A fitted model's guesses for materials that may not exist

| crystal | space group | case | theory | result |
|---|---|---|---|---|
| YCo₂Ge₂ | I4/mmm | (001) face | ML-RPBE | *CH₃ adsorption energy ΔE from RPBE 0.64 eV |
| CaY₂Ni₅As₄ | R3̄m | (112̄0) face | an ML model of the study of adsorption in HSE06+D4 (starting from r2SCAN's structures) | E_ads of CO (HSE06+D4) -2.20 eV |
| LaCa4 | I4/m | (121) surface | an ML model of the study of adsorption in HSE06+D4 (starting from r2SCAN's structures) | ΔE_H* (HSE06+D4) -1.04 eV |
| Hf₃BiS₃ | I4₁32 | (100) face | ML-RPBE | carbon adsorption energy calculated with the RPBE functional 2.79 eV |
| Mo₃Ga | Pm3̄n | (100) face | ML-RPBE | oxygen adsorption energy calculated with the RPBE functional -1.37 eV |
| YSc3Se4 | Cmmm | (010) surface | ML-RPBE | oxygen adsorption energy calculated with the RPBE functional -1.03 eV |
| RhTiTe4 | C2/m | (10-1) surface | ML-RPBE | sulfur adsorption energy calculated with the RPBE functional 0.35 eV |
| CrNi₆Rh | P4/mmm | (101) face | ML-RPBE | hydrogen adsorption energy calculated with the RPBE functional -0.51 eV |
| MgNiNb | Imma | (101) face | ML-RPBE | hydrogen adsorption energy calculated with the RPBE functional -0.67 eV |
| Hg2Pt3O9 | I23 | (110) surface | ML-RPBE | *CH₃ adsorption energy ΔE from RPBE -0.49 eV |
| BaMo₃Te₃ | P6₃/m | (123̄0) face | ML-r²SCAN | DFT-r2SCAN adsorption energy of atomic hydrogen 0.30 eV |
| In2RuO6 | P212121 | (011) surface | an ML model of the study of adsorption in HSE06+D4 (starting from r2SCAN's structures) | E_ads of OH (HSE06+D4) 1.05 eV |